Estimates for ideal, clean interfaces

Within estimated r2SCAN+rVV10, a cubic ScPt (111)/cubic KMgF3 (100) stack (remark: this method failed a lab check: work of separation) is found to have a work of separation of 1.1 J/m². a B2 HoRh (110)/trigonal Sc2C (01-11) stack was studied in estimated r2SCAN+rVV10, where its work of separation equals 2.36 J/m². a tetragonal ZnCN2 (110)/rhombohedral CsICl2 (11-20) stack was studied in estimated r2SCAN+rVV10, where its work of separation equals 0.25 J/m². Within estimated r2SCAN+rVV10, a cubic HfN (100)/cubic Mg3NF3 (100) stack (remark: this method failed a lab check: work of separation) is found to have a work of separation of 0.85 J/m². Within estimated r2SCAN+rVV10, Pm-3m LaZn(110) on Fm-3m Ir(110) is found to have a work of separation of 4.54 J/m². Within estimated r2SCAN+rVV10, a cubic YH2 (111)/bcc Mo (110) stack is found to have a work of separation of 2.58 J/m². Pm-3m VRh3(111) on P42/mnm IrO2(101) was studied in estimated r2SCAN+rVV10, where its work of separation equals 3.82 J/m². Within estimated r2SCAN+rVV10, the SnO (001)–Ir (001) interface (remark: this method failed a lab check: a work of adhesion's change between two substrates) is found to have a work of separation of 2.39 J/m². a fcc Pt (111)/monoclinic NiPS3 (001) stack was studied in estimated r2SCAN+rVV10 (remark: this method failed a lab check: work of separation), where its work of separation equals 1.38 J/m². Pm-3m TmAu(110) on Im-3m Fe(111) was studied in estimated r2SCAN+rVV10, where its work of separation equals 3.19 J/m². Within estimated r2SCAN+rVV10, Cmc21 K2S3(100) on Pnma Sr3SiO(001) is found to have a work of separation of 1.55 J/m². a tetragonal WSi2 (001)/B2 ErMg (100) stack was studied in estimated r2SCAN+rVV10, where its work of separation equals 3.73 J/m². Within estimated r2SCAN+rVV10, a β-Mn-type Mo3Al2C (100)/orthorhombic BeSiN2 (010) stack (remark: this method failed a lab check: work of separation) is found to have a work of separation of 2.82 J/m². Pm-3m YMg(111) on I4/mcm TiSb2(112) was studied in estimated r2SCAN+rVV10, where its work of separation equals 2.61 J/m². Within estimated r2SCAN+rVV10, a bcc V (110)/orthorhombic RuSb2 (110) stack (remark: this method failed a lab check: work of separation) is found to have a work of separation of 2.8 J/m². a bcc Ta (100)/hexagonal Pt2Ge (10-10) stack was studied in estimated r2SCAN+rVV10, where its work of separation equals 4.99 J/m². Within estimated r2SCAN+rVV10, an orthorhombic PbBr2 (101)/rock-salt NaI (110) stack is found to have a work of separation of 0.37 J/m². the MoB (110)–Pb (111) interface was studied in estimated r2SCAN+rVV10 (remark: this method has passed no lab check, and failed one on pairs that react), where its work of separation equals 1.7 J/m². Within estimated r2SCAN+rVV10, a cubic PbS (110)/orthorhombic BaSiO3 (001) stack is found to have a work of separation of 0.54 J/m². Within estimated r2SCAN+rVV10, Imma Zn2SnO4(001) [spinel (100)] on Fm-3m TbN(100) is found to have a work of separation of 1.81 J/m². Within estimated r2SCAN+rVV10, a C15 ScNi2 (110)/columbite MgNb2O6 (010) stack (remark: this method failed a lab check: work of separation) is found to have a work of separation of 2.1 J/m². Fm-3m La(100) on Pm-3m TbZn(100) was studied in estimated r2SCAN+rVV10, where its work of separation equals 2.2 J/m². the corundum-type In2O3 (0001)–Al (001) interface was studied in estimated r2SCAN+rVV10 (remark: this method failed a lab check: a work of adhesion's change between two substrates), where its work of separation equals 2.4 J/m². Within estimated r2SCAN+rVV10, the Al2SiO5 (001)–In (101) interface (remark: this method failed a lab check: a work of adhesion's change between two substrates) is found to have a work of separation of 0.78 J/m².